Rough figures, taken from calculations and perturbed at random.

For a C-for-O substitution complexed with a Ga-for-Zr substitution in baddeleyite (zirconium dioxide), the approximate DFT-r2SCAN energy of the lowest-lying structure found with net charge -3 and pair distance 4.94 Å, referenced to the closest pair is 0.4 eV.
Note that the approximate r2SCAN+rVV10 interfacial work of separation for the rhombohedral As(0001)/trigonal SiO2(01-11) interface (remark: this method failed a lab check: work of separation) is 0.62 J/m².
Within the approximate DFT-HSE06 approximation, the association energy for Fermi energy at the conduction band edge (positive means attraction) for C on O's site next to Ca on Zr's site in monoclinic ZrO2 (P21/c) takes the value -1.30 eV.
Method: approximate DFT-HSE06; property: association energy for C_O (q = -2) + Sn_Hf (q = 0) ⇌ (C_O–Sn_Hf) (q = -2) (positive means attraction); structure: a C-for-O substitution complexed with a Sn-for-Hf substitution in m-hafnia; value: about 1.03 eV.
Applied to Li on Ga's site next to Zn on Ga's site in β-Ga2O3 (C2/m), approximate DFT-HSE06 gives the association energy for Li_Ga (q = -2) + Zn_Ga (q = -1) ⇌ (Li_Ga–Zn_Ga) (q = -3) (positive means attraction) as -0.87 eV.
